* C4H10I3NTi [P-1]: ML-r²SCAN+rVV10 shear-wave speed c_s 1.4 km s⁻¹
* TaSn2Se4 [Pm]: ML-DFT-r2SCAN shear-wave speed c_s 1.6 km s⁻¹
* VBr [P63/mmc]: ML-r²SCAN+rVV10 shear-wave speed c_s 1.7 km s⁻¹
* BaAl2S4 [Fddd]: ML-DFT-r2SCAN shear-wave speed c_s 2.7 km s⁻¹
* NbVMn4 [F-43m]: ML-DFT-r2SCAN shear-wave speed c_s 3.4 km s⁻¹
* CaMo3(BO3)4 [C2]: ML-r²SCAN+U shear-wave speed c_s 3.6 km s⁻¹
* Cs4Li2AlFeF12 [R3m]: ML-r²SCAN+U shear-wave speed c_s 1.9 km s⁻¹
* Nb12WC13 [R-3]: ML-DFT-r2SCAN shear-wave speed c_s 5.0 km s⁻¹
* Rh2Au5 [P-1]: ML-DFT-r2SCAN shear-wave speed c_s 1.5 km s⁻¹
* Y4Ge2C [C2/m]: ML-DFT-r2SCAN shear-wave speed c_s 3.0 km s⁻¹
* Ba14Nb3Tl15O7 [Pm-3m]: ML-DFT-r2SCAN shear-wave speed c_s 1.7 km s⁻¹
* Mg3TiO2(BO3)2 [Pmc21]: ML-DFT-r2SCAN shear-wave speed c_s 4.7 km s⁻¹
* Au2In [I4/mmm]: ML-DFT-r2SCAN shear-wave speed c_s 1.02 km s⁻¹
* La2Pt5Ga [Imm2]: ML-DFT-r2SCAN shear-wave speed c_s 1.5 km s⁻¹
* NiCuAl6 [I4/mmm]: ML-DFT-r2SCAN shear-wave speed c_s 3.5 km s⁻¹
* TiPdNi [Cmcm]: ML-DFT-r2SCAN shear-wave speed c_s 2.5 km s⁻¹